A machine-learned model estimated all of the following values to approximate the stated functional; they are not calculations or measurements. Some random noise has been added.

If ML-predicted HSE06 is used for a vacancy–In defect pair (VO–InSc) in cubic Sc2O3, the resulting association energy (positive means attraction) for neutral defects is about 0.51 eV.
As for an overlayer of Pt(001) on α-cristobalite-type SiO₂(111) with 10.5 atoms/nm² of C at the buried interface (remark: not checked against measurements), the relaxed adhesion energy (work per area to split the interface, minimized over which surface keeps the impurity) with ML-predicted r2SCAN comes out at about 0.08 J m⁻².
Here the relaxed interfacial work of separation for ZrO2-terminated BaZrO₃(001) covered first with 1.3e15 atoms/cm² of F and then with TiAl(101) (remark: not checked against measurements) is given by ML-predicted r2SCAN as about 0.8 J m⁻².
Property: E_bind for neutral pair from neutral constituents (positive if bound); system: the Re_Si-Na_Si associate in zinc blende Si0.5Ge0.5 (an ordered alloy); ML-predicted HSE06 value: about 0.9 eV.
According to ML-predicted HSE06, the neutral-interstitial binding energy for the complex formed when Sc at an interstitial site joins a complex of one vacancy and two Al on adjoining lattice sites in diamond cubic Si equals 2.39 eV.
Within ML-predicted HSE06, the binding energy E_b (energy cost of separating the pair) for neutral pair from neutral constituents for the Cl-Cd pair (Cl_O–Cd_Zr) in baddeleyite (ZrO2) comes to about 5.3 eV.
ML-predicted HSE06 | the C-Mo pair (C_{Si}–Mo_{i}) in diamond cubic elemental silicon (Fd-3m, No. 227) | E_bind (positive if bound) for neutral pair from neutral constituents | -0.23 eV
The binding energy of the complex (neutral pair from neutral constituents, positive means attraction) obtained with ML-predicted HSE06 for Ti on La's site next to interstitial Pt in hexagonal La2O3 (P-3m1) is 2.3 eV.
For reference, the ML-predicted HSE06 binding energy (positive if they attract) (between neutral defects) for the Se-Pt pair ($\mathrm{Se_{S}}$–$\mathrm{Pt_{i}}$) in cubic ZnS is 0.6 eV.
With the ML-predicted HSE06 functional, the complex binding energy for neutral defects (positive = bound) for a Ru–Pd defect pair (Ru_i–Pd_Si) in zincblende SiGe (modeled as an ordered alloy) works out to 1.7 eV.
For the E_bind (neutral defects, isolated defects minus complex) of an Al vacancy complexed with substitutional Sc on the La site in rhombohedral LAO (R-3c, rhombohedral), ML-predicted HSE06 yields 0.8 eV.
